1. Na3N(PO4)2 (C2/c): ML-r2SCAN+U predicted energy gap 3.18 eV
2. Sc2Mo4Zn3C3 (C2/c): ML-DFT (r2SCAN) predicted energy gap 0.00 eV
3. Ho3BS6 (P63/m): ML-r2SCAN+rVV10 (remark: 4f levels left out) predicted energy gap 1.95 eV
4. Lu4Ge3O12 (P1): ML-DFT (r2SCAN) predicted energy gap 4.01 eV
5. ScPdTaSi2 (I-4m2): ML-DFT (r2SCAN) predicted energy gap 0.00 eV
6. Gd2Sc6PBr12N3 (P-1): ML-r2SCAN+rVV10 predicted energy gap 1.66 eV
7. Co2Si3P (Cmc2_1): ML-DFT (r2SCAN) predicted energy gap 0.00 eV
8. Ba3SrCu4 (P3m1): ML-r2SCAN+rVV10 predicted energy gap 0.00 eV
9. Na4H4SeSO2 (R-3): ML-DFT (r2SCAN) predicted energy gap 3.27 eV
10. Si3Fe4Zn (R-3m): ML-DFT (r2SCAN) predicted energy gap 0.00 eV
11. C14H9ClCo2 (P-1): ML-r2SCAN+rVV10 predicted energy gap 1.61 eV
12. WO2F2 (Cc): ML-r2SCAN+rVV10 predicted energy gap 3.10 eV
13. SrMg3Si3 (Pmmn): ML-DFT (r2SCAN) predicted energy gap 0.00 eV
14. Dy3Y2In5P4O25 (R3m): ML-r2SCAN+rVV10 (remark: 4f levels left out) predicted energy gap 3.34 eV
15. MgNi2Sn2O7 (I4/mmm): ML-r2SCAN+U predicted energy gap 1.83 eV
16. Y6PtSb2 (P-62m): ML-r2SCAN+rVV10 predicted energy gap 0.00 eV
17. NaZrH2Cl8 (C2/m): ML-r2SCAN+rVV10 predicted energy gap 2.48 eV
18. ZrMn2C2 (P-3m1): ML-DFT (LDA) predicted energy gap 0.00 eV
19. Ba4Mg3Ni2O9 (Pnma): ML-DFT (r2SCAN) predicted energy gap 1.59 eV
20. InGaIr2O6 (Ama2): ML-DFT (r2SCAN) predicted energy gap 0.72 eV
21. Mg2RhSn2 (P2_1): ML-DFT (r2SCAN) predicted energy gap 0.00 eV
22. Ti4AuAlC2 (P-6m2): ML-DFT (r2SCAN) predicted energy gap 0.00 eV
23. Zr2Pd4Pt (C2/m): ML-DFT (r2SCAN) predicted energy gap 0.00 eV
24. C11H14N4O7 (P-1): ML-r2SCAN+rVV10 predicted energy gap 2.46 eV